Machine-learning estimates, not calculations

compound; functional; work of separation [J/m²]
scheelite CaWO₄(101)/trigonal Se(101̄0); surrogate r2SCAN+rVV10; 0.36